Output of a DFT surrogate for materials that may not exist:

crystal & space group & system & theory & remark & result \\
\hline
Ta$_{3}$Ti$_{2}$B$_{12}$W & P6/mmm & - & ML-r2SCAN meta-GGA & - & heat of formation -0.7 eV atom⁻¹ \\
amorphous SiO2/HfO2 with an oxide layer of 75% Pm and 25% Eu & - & - & ML-r2SCAN meta-GGA & a learned potential made the glass; this method failed a lab check; the HfO2 is largely crystalline & V$_{th}$ shift -0.52 V \\
Sr$_{2}$CaTe$_{3}$ (strontium calcium telluride) & P-3m1 & - & ML-r2SCAN and r2SCAN+rVV10 & - & optical permittivity ε$_{opt}$ 5.5 \\
CrSeTe$_{2}$ & P2$_{1}$/m & - & ML-r2SCAN+rVV10 & - & heat of formation -0.4 eV atom⁻¹ \\
Mg$_{2}$ZnSb$_{2}$ (magnesium zinc antimonide) & P3m1 & - & ML-r2SCAN+rVV10 & - & bulk modulus B$_{0}$ 50 GPa \\
Sr(10-11) (P6$_{3}$/mmc)/MgWO$_{4}$(010) (P2/c) & - & - & ML-r2SCAN+rVV10 & this method failed a lab check & ideal work of separation 1.3 J m-2 \\
Nb$_{2}$Ni$_{2}$Si$_{3}$ (niobium nickel silicide) & I4/m & Ni and Si on each other's sites, charge: 0 & ML-r2SCAN meta-GGA & - & total energy change on exchanging the positions of two nearby atoms 2.1 eV \\
Cr$_{2}$CF$_{2}$ & P-3m1 & Fe$_{\mathrm{Cr}}$ & ML-r2SCAN+rVV10 with HSE06 band edges & further charges may be stable & (1+/0) CTL above the VBM 0.7 eV \\
ScHfGaSi$_{2}$ (scandium hafnium gallium silicide) & Imm2 & (110) slab & ML-r2SCAN meta-GGA & - & surface formation energy 1.3 J m-2 \\
NiFeInO$_{4}$ (nickel iron indium oxide) & R3m & - & ML-r2SCAN+U & - & m$_{e}$* 4 m0 \\
LuRu$_{2}$Sb$_{2}$ (lutetium ruthenium antimonide) & I4/mmm & - & ML-r2SCAN meta-GGA & - & shear modulus G 49 GPa \\
FeCo(110) (Pm-3m)/LaMg$_{3}$(111) (Fm-3m) & - & - & ML-r2SCAN+rVV10 & this method failed a lab check & ideal work of separation 2.7 J m-2 \\